Estimated by a model fitted to DFT

monoclinic HfO2 (P21/c), pair made of hafnium-site lanthanum and an oxygen interstitial | estimated HSE06 | binding energy (positive if they attract) (La_Hf(-1) + O_i(+2) → La_Hf–O_i(+1)) 1.25 eV
θ-Al2O3 (C2/m), pair made of aluminum-site yttrium and an aluminum interstitial | ML-estimated HSE06 | binding energy (positive if they attract) (Y_Al(0) + Al_i(+3) → Y_Al–Al_i(+3)) 0.46 eV
3C-SiC, pair made of carbon-site chlorine and carbon-site chlorine | estimated HSE06 (remark: shallow levels aren't counted) | transition level below conduction band (+4/+3) 1.15 eV
GaN (gallium nitride), pair made of gallium-site carbon and fluorine in an interstitial position | ML-predicted HSE06 | binding energy (positive if they attract) (between neutral defects) 4.01 eV
Si, pair made of a substitutional selenium dopant and iron in an interstitial position | surrogate HSE06 (remark: shallow levels aren't counted) | transition level above valence band (+1/0) 0.76 eV